Estimated by a model fitted to DFT

{"formula": "CoB (001)/AlN (10-10) stack", "xc": "ML-estimated r²SCAN+rVV10", "remark": "this method failed a lab check: work of separation", "ideal work of separation [J m-2]": 3.4}
{"formula": "YCrO₃ (100)/GaP (110) stack", "xc": "ML-estimated r²SCAN+rVV10", "ideal work of separation [J m-2]": 1.6}
{"formula": "Cu₃Au (111) deposited on V₂C (110)", "xc": "ML-estimated r²SCAN+rVV10", "remark": "this method has passed no lab check, and failed one on pairs that react", "ideal work of separation [J m-2]": 3.3}
{"formula": "YAg (100)/CaCrO₄ (101) stack", "xc": "ML-estimated r²SCAN+rVV10", "remark": "this method failed a lab check: work of separation", "ideal work of separation [J m-2]": 3.7}